Estimated by a model fitted to DFT

crystal & theory & remark & result \\
\hline
hexagonal Ti₃Se₄(11-20) grown on cubic GeTe(111) & estimated r²SCAN+rVV10 & this method failed a lab check: work of separation & separation work 0.44 J m⁻² \\
cubic LuMg(110) grown on orthorhombic TiSi(110) & estimated r²SCAN+rVV10 & - & separation work 2.77 J m⁻² \\
Ce(001) bonded to polar orthorhombic hafnia-structured HfO₂(100) & estimated r²SCAN+rVV10 & this method failed a lab check: a work of adhesion's change between two substrates & ideal work of separation (W_sep) 1.92 J m⁻² \\
tetragonal ZnSiAs₂(100) grown on tetragonal Cu₂ZnSnSe₄(100) & estimated r²SCAN+rVV10 & - & separation work 1.51 J m⁻² \\
hcp Os(10-10) grown on tetragonal Ba₂ZnN₂(001) & estimated r²SCAN+rVV10 & this method failed a lab check: work of separation & separation work 2.87 J m⁻² \\
tetragonal YB₄(100) grown on hexagonal NbSi₂(0001) & estimated r²SCAN+rVV10 & - & separation work 2.63 J m⁻² \\
cementite-type Cr₃C(001) grown on rutile RuO₂(101) & estimated r²SCAN+rVV10 & - & separation work 5.24 J m⁻² \\
cubic Ir(100) grown on face-centered cubic Ag(111) & estimated r²SCAN+rVV10 & - & separation work 3.43 J m⁻² \\
Cmcm ZrSi2(001) on Fm-3m Ag(100) & estimated r²SCAN+rVV10 & - & separation work 2.09 J m⁻² \\
β-MoTe₂(001) grown on trigonal CaMg₂Sb₂(0001) & estimated r²SCAN+rVV10 & this method failed a lab check: work of separation & separation work 0.41 J m⁻² \\
cubic TaC(100) grown on enargite-type Cu₃PSe₄(010) & estimated r²SCAN+rVV10 & this method failed a lab check: work of separation & separation work 1.02 J m⁻² \\
Pm-3n Mo3Ge(100) on P2/c InNbO4(11-1) & estimated r²SCAN+rVV10 & this method failed a lab check: work of separation & separation work 1.95 J m⁻² \\
trigonal NiTe₂(0001) grown on rhombohedral KErTe₂(10-11) & estimated r²SCAN+rVV10 & this method failed a lab check: work of separation & separation work 0.28 J m⁻² \\
fcc Cu(111) grown on orthorhombic GdAlO₃(110) & estimated r²SCAN+rVV10 & this method failed a lab check: work of separation & separation work 1 J m⁻² \\
P6/mmm LaGa2(10-11) on R-3m AgScO2(01-12) & estimated r²SCAN+rVV10 & this method failed a lab check: work of separation & separation work 1.35 J m⁻² \\
hexagonal Ta₃AlC₂(0001) grown on cubic HfW₂(111) & estimated r²SCAN+rVV10 & - & separation work 6.72 J m⁻² \\
tetragonal NbP(103) grown on cubic RbF(100) & estimated r²SCAN+rVV10 & this method failed a lab check: work of separation & separation work 0.4 J m⁻² \\
Fm-3m LiI(100) on P4/nmm BiOF(001) & estimated r²SCAN+rVV10 & - & separation work 0.45 J m⁻² \\
cubic Mo₃Si(110) grown on orthorhombic SrZrO₃(001) & estimated r²SCAN+rVV10 & this method failed a lab check: work of separation & separation work 2.07 J m⁻² \\
hcp Er(0001) grown on cubic LuMg(100) & estimated r²SCAN+rVV10 & - & separation work 2.26 J m⁻² \\
cubic CuBr(110) grown on rhombohedral Bi₂Te₃(0001) & estimated r²SCAN+rVV10 & - & separation work 0.23 J m⁻² \\
Fd-3m Si(110) on P21/c Sr2B2O5(001) & estimated r²SCAN+rVV10 & - & separation work 1.25 J m⁻² \\
orthorhombic NbB(111) grown on rhombohedral MoS₂(0001) & estimated r²SCAN+rVV10 & this method failed a lab check: work of separation & separation work 1.05 J m⁻² \\
face-centered cubic Ag(111) grown on orthorhombic RuSb₂(110) & estimated r²SCAN+rVV10 & this method failed a lab check: work of separation & separation work 1.29 J m⁻² \\